Formula, Space group, Theory, Bulk elastic modulus [GPa]
BaZn3O4, No. 62, ML-r²SCAN, 102